Predictions of a model fitted to DFT for real and hypothetical materials:

ML-r²SCAN gives ilmenite potassium metaantimonate an elastic shear modulus of 36.3 GPa. ML-HSE06 + spin-orbit coupling predicts that the interface of Ga0.6875In0.3125Sb with Al0.875In0.125Sb, (001) orientation, at the in-plane lattice constant of GaAs (remark: this method failed a lab check) has a conduction band discontinuity ΔE_c (positive if higher in In0.125Al0.875Sb) of -0.02 eV.